Estimates, from a fitted model

HgSnBaSe4; ML-estimated band gap; 2.22 eV
Ag3TiLiS4; ML-estimated band gap; 1.99 eV
Cd2AlAgS4; ML-estimated band gap; 2.31 eV
PbSrSF; ML-estimated band gap; 1.90 eV
BaMn2V1.8Sb0.2O8; ML-estimated band gap; 3.00 eV
CsSn0.59Ge0.41Br3; ML-estimated band gap; 1.92 eV
Pd0.3Pt0.7S2; ML-estimated band gap; 0.22 eV
Te0.9Se0.1; ML-estimated band gap; 0.48 eV